Machine-learning estimates, not calculations

compound	symmetry	system	method	result
Ge	Fd-3m	Co on Ge moving with a neighbouring V_Ge in the +1 charge state, diamond-cubic	estimated r2SCAN	migration energy 0.96 eV
ZrSiO4	-	As on interstitial sites, q = -1, zircon-type	surrogate r2SCAN	migration enthalpy 0.63 eV
CaF2	Fm-3m	Ta migration by the vacancy mechanism, fluorite-type, on Ca's site, paired with a vacancy of Ca, charge +1	ML-HSE06	migration enthalpy 3.03 eV
GeO2	P42/mnm	Fe_int^+3, rutile	ML-r2SCAN	rate-limiting migration barrier 0.83 eV
Si	-	interstitial Cr [+1], diamond-cubic	estimated r2SCAN	diffusion barrier 0.73 eV
monoclinic HfO2	-	Cu interstitial carrying total charge -1	ML-predicted r2SCAN	migration barrier 2.02 eV
SiO2	P3221	migration of interstitial C, α-quartz, charge -2	ML-estimated r2SCAN	rate-limiting migration barrier 2.07 eV
Al2O3	-	N interstitial [+1], corundum	estimated HSE06	activation energy for migration 2.76 eV
4H-SiC	-	Bi_C + V_C complex in charge state +1	ML-predicted HSE06	kinetic barrier to long-range diffusion 6.13 eV
AlAs	F-43m	He migration by the interstitial mechanism, zinc-blende, charge 0	ML-estimated r2SCAN	rate-limiting migration barrier 0.88 eV
Si3N4	P63/m	iodine migration by the vacancy mechanism, β-phase, on N's site, paired with a vacancy of N, charge +3	ML-predicted r2SCAN	energy barrier for diffusion (excluding formation) 5.07 eV
BeO	P63mc	Ti_i in the +4 charge state, wurtzite	ML-estimated HSE06	diffusion barrier 2.46 eV
In0.5Ga0.5As, with In and Ga in alternate (001) planes (the real alloy is mostly random)	-	interstitial Si atom, q = -2	ML-HSE06	activation energy for migration 0.8 eV
CdTe	F-43m	mobile interstitial Si carrying total charge +2, zinc-blende	ML-predicted r2SCAN	activation energy for migration 0.75 eV
C	Fd-3m	S(C) diffusing via V(C), q = +2, diamond-cubic	surrogate HSE06	migration enthalpy 8.27 eV
zinc-blende ZnS	-	Ge atom at an interstitial site with charge +1	estimated r2SCAN	migration barrier 0.7 eV
CoSi2	Fm-3m	I_Si + V_Si complex, fluorite-type	surrogate r2SCAN	activation energy for migration 2.06 eV
Au	-	vacancy-mediated Re_Au (V_Au partner), fcc	ML-estimated r2SCAN	migration barrier 1.37 eV
ZnO	P63mc	diffusing Cu interstitials, q = +2, wurtzite	ML-estimated r2SCAN	migration barrier 0.53 eV
ZrO2	P42/nmc	interstitially diffusing Sn in the +2 charge state, tetragonal	ML-predicted r2SCAN	migration barrier 1.8 eV
MoS2	P63/mmc	Ta atom at an interstitial site with charge +1, bulk 2H	ML-estimated r2SCAN	activation energy for migration 1.47 eV
InP	-	+4 state of the Ge interstitial, zinc-blende	ML-predicted r2SCAN	energy barrier for diffusion (excluding formation) 1.92 eV
La2O3	P-3m1	Au(i) carrying total charge +3, hexagonal	estimated HSE06	migration barrier 1.54 eV
rhombohedral LaAlO3	-	interstitially diffusing Co [0]	surrogate r2SCAN	energy barrier for diffusion (excluding formation) 1.44 eV